Calculated results with some random noise added

[approximate r²SCAN] tin dioxide [P4₂/mnm, tetragonal], oxygen-vacancy-assisted migration of oxygen-site chlorine, rutile, 3+ charge state: migration barrier (in all three dimensions) = 1.9 eV